Approximate values: calculated results with some random noise added.

In the approximate hybrid DFT (HSE06) description of the boron-germanium pair (B(C)–Ge(Si)) in 4H-silicon carbide (P6_3mc), the binding energy (positive if they attract) (between neutral defects) is 0.65 eV.
For the interface of InAs0.5625P0.4375 with In0.8125Al0.1875As (substrate: In0.875Ga0.125As(001)), we find the approximate HSE06 + spin-orbit coupling electron barrier from the first layer into the second to be -0.2 eV.
In approximate PBE0, the transition level above valence band (-1/-2) associated with the titanium-vacancy pair (Ti(Hf)–V(O)) in polar orthorhombic hafnium oxide (Pca2_1) is 5.4 eV.
For a system consisting of a bilayer with PtSTe on top of platinum diselenide (remark: this method failed a lab check: barrier for holes), the approximate r²SCAN+rVV10 with HSE06 band edges hole barrier from the lower sheet into the upper is about -0.83 eV.
If approximate hybrid DFT (HSE06) is used for the In0.5Al0.5As/In0.5Ga0.5As(001) interface, the resulting conduction band offset (In0.5Al0.5As less In0.5Ga0.5As) is about 0.63 eV.
Based on approximate hybrid DFT (HSE06), the binding energy (positive if they attract) (Fermi level at mid-gap) for the hafnium-magnesium pair (Hf(Al)–Mg(Al)) in alpha-alumina (R-3c) is estimated at 0.72 eV.
The approximate hybrid DFT (HSE06) functional places the energy relative to the main interface site (in place of Ge, in the interior of Si0.5Ge0.5) for substitutional Se on Ge or Si sites at the Si0.5Ge0.5/Ge(001) interface (1.55×10¹⁴ cm⁻²) (remark: the alloy is an ordered stand-in) at -0.02 eV.
Estimated segregation energy per defect for the S-segregated Σ13(134) copper grain boundary (interstitial position 1) (approximate LDA (VASP, on a learned potential's structure)): -0.43 eV.
